A fitted model's guesses for materials that may not exist.

compound, space group, system, method, remark, result
cubic EuZn, Pm-3m, -, ML-PBEsol, -, electrical resistivity at 300 K 21.6 μΩ cm
orthorhombic ScBe15Zn3I40, I222, -, ML-r²SCAN, -, ion-clamped dielectric constant (r²SCAN) 3.68
orthorhombic La3GeS2, Immm, -, ML-r²SCAN+rVV10, -, plasma frequency ω_p 3.55 eV
a-ZnO-MgO-GeO2 (molar ratio 68:17:15), -, -, ML-r²SCAN, a learned potential made the glass, ε(0) 11.3
triclinic C12H21NO, P-1, -, ML-r²SCAN+rVV10, -, electron band mass 5.4 m0
Y10MgTi7O30, P3, -, ML-r²SCAN+rVV10, -, modulus of rigidity 81 GPa
polar orthorhombic hafnia-type ZrO2(110)/CuAu(101) interface, -, -, ML-r²SCAN+rVV10 with HSE06 band edges, -, Schottky barrier Φ_n 2.48 eV
hexagonal antimony(V) fluoride (SbF5), P63/mmc, -, ML-r²SCAN, -, bulk modulus B 14.1 GPa
a-N68P26Hf6, -, -, ML-r²SCAN, a learned potential made the glass, formation energy per atom (E_form) -0.79 eV per atom
trigonal Rb2In2Te3Se, P3, -, ML-r²SCAN+rVV10, -, "isotropic average of the lattice thermal conductivity tensor at room temperature without isotopic disorder (phonon Boltzmann equation, r2SCAN meta-GGA) 0.49 W/m-K"
rhombohedral Lu3AlO6, R-3, interstitial H atom, "an ML model of the study of a defect (r²SCAN, against HSE06's band edges)", further charges may be stable, ΔE_f of the defect at midgap under optimal growth conditions for its formation 1.44 eV
a-B2O3-SiO2-Li2O (molar ratio 32.4:64.9:2.7), -, -, ML-r²SCAN, a learned potential made the glass, ε(0) 3.77